Machine-learning estimates

When KLa(NH₂)₄ (C2/c) is calculated with ML-r2SCAN meta-GGA, the average electron effective mass is 0.51 m₀.
We ran ML-r2SCAN meta-GGA on PbThO₄ (I4₁md) and found that its average electron effective mass is 0.39 m₀.
When KH₂PO₃Se (Cm) is calculated with ML-r2SCAN meta-GGA, the average electron effective mass is 0.46 m₀.
When GdMgGeBr₄ (Amm2) is calculated with ML-r2SCAN+rVV10, the average electron effective mass is 2.34 m₀.